Compound; Symmetry; Case; Theory; Remark; Result
silver (Ag); Fm-3m, No. 225; dilute Mg solute; ML-r²SCAN; -; heat of solution from its element -0.6 eV
Cu6Bi3Sb3S14; Pc, No. 7; -; ML-r²SCAN; -; bulk modulus 46 GPa
YWN3; C2/c, No. 15; -; ML-r²SCAN; -; estimated band gap 2.7 eV
Ca4Co9Cu3; C2/m, No. 12; (001)-oriented surface; ML-r²SCAN; -; work function 2.7 eV
TiO2-Al2O3-HfO2 glass (molar ratio 60.4:25.8:13.8); -; -; ML-r²SCAN; a learned potential made the glass; static dielectric constant 18
gallium(III) sulfide (Ga2S3); R3m, No. 160; point defect v_Ga, growth conditions most conducive to defect formation; ML-r²SCAN with HSE06 band edges; further charges may be stable; formation energy with Fermi level in mid gap 1.1 eV
Rh (111) on a rock salt-structured MgO (110) substrate; -; -; ML-r²SCAN+rVV10 with HSE06 band edges; -; electron barrier 3.4 eV
Li3GeBO5; P21/c, No. 14; -; ML-GW (G0W0@r²SCAN); -; estimated band gap 7.9 eV
SrBe11As2P6; I-4m2, No. 119; -; ML-r²SCAN+rVV10; -; estimated band gap 0.7 eV
pentatitanium trisilicide (Ti5Si3); I4/mcm, No. 140; neutral point defect v_Si, Si-rich chemical potentials; ML-r²SCAN; -; formation energy 3.5 eV
BaTiO3/LaScO3 heterojunction, strained to SrTiO3 (001); -; -; an ML model of a dielectric-dependent hybrid+SOC; this method failed a lab check; hole barrier from the first layer into the second 0.2 eV
gallium fluoride (GaF3); P6/mmm, No. 191; (10-11)-oriented surface, from the bulk band edges; ML-HSE06; -; ionization energy 12.1 eV